Compound & Theory & Remark & Work of separation [J m-2] \\
\hline
Sr2Ta2O7(010)/Sr2TiO4(001) stack & ML-r2SCAN+rVV10 & this method failed a lab check & 1.05 \\
tetragonal ZrO2(100)/Ac(100) stack & ML-r2SCAN+rVV10 & this method failed a lab check & 1.77 \\
R-3m RbLuSe2(10-14) on Fd-3m Si(110) & ML-r2SCAN+rVV10 & this method failed a lab check & 0.74 \\
NiSb2(010)/GaAs(110) stack & ML-r2SCAN+rVV10 & this method failed a lab check & 0.86 \\
GaP(110)/Sr2Nb2O7(010) stack & ML-r2SCAN+rVV10 & this method failed a lab check & 0.86 \\
BaSnO3(110)/InGaN2(100) [wurtzite (11-20)] stack & ML-r2SCAN+rVV10 & this method failed a lab check & 1.78 \\
cubic ZrO2(110)/HfSe3(001) stack, lattice match 2 & ML-r2SCAN+rVV10 & this method failed a lab check & 0.49 \\
XeF3(10-1)/Na2HgO2(001) stack & ML-r2SCAN+rVV10 & this method failed a lab check & 0.35 \\
Fm-3m LiCl(100) on I-43m Li3NbO4(110) & ML-r2SCAN+rVV10 & this method failed a lab check & 0.46 \\
KNdTe2(0001)/LiF(100) stack & ML-r2SCAN+rVV10 & this method failed a lab check & 0.18 \\
hexagonal GaN(10-10)/KPrTe2(10-11) stack & ML-r2SCAN+rVV10 & this method failed a lab check & 0.70 \\
KMgF3(110)/Ho(0001) stack & ML-r2SCAN+rVV10 & this method failed a lab check & 1.38 \\
PaN(111)/Ir(111) stack & ML-r2SCAN+rVV10 & this method failed a lab check & 5.64 \\
V2GaC(0001)/MoO3(100) stack & ML-r2SCAN+rVV10 & this method failed a lab check & 3.52 \\
R-3m LaCuO2(01-12) on R-3c TeO3(10-11) & ML-r2SCAN+rVV10 & this method failed a lab check & 2.02 \\
Fd-3m ZrMo2(100) on F-43m GaAs(100), fit 2 & ML-r2SCAN+rVV10 & this method failed a lab check & 3.76 \\
LaTe(100)/Ru(0001) stack, lattice match 4 & ML-r2SCAN+rVV10 & this method failed a lab check & 2.37 \\
SrSn2As2(0001)/SrTiO3(100) stack, lattice match 3 & ML-r2SCAN+rVV10 & this method failed a lab check & 0.45 \\
Ni3Sn4(20-1)/YScO3(001) stack & ML-r2SCAN+rVV10 & this method failed a lab check & 1.21 \\
LiF(100)/hexagonal MoTe2(0001) stack & ML-r2SCAN+rVV10 & this method failed a lab check & 0.27 \\
Hf2S(0001)/CdCN2(01-12) stack & ML-r2SCAN+rVV10 & this method failed a lab check & 3.27 \\
Fe(110)/GaSb(110) stack & ML-r2SCAN+rVV10 & this method failed a lab check & 2.28 \\
FeF2(110)/bcc W(100) stack & ML-r2SCAN+rVV10 & this method failed a lab check & 2.39 \\
CaSO4(010)/GaBO3(10-11) stack & ML-r2SCAN+rVV10 & this method failed a lab check & 0.72 \\